{"compound": "ReO3(110) covered by Os(0001)", "method": "ML-r2SCAN+rVV10", "remark": "this method failed a lab check", "contact angle [degrees]": 132}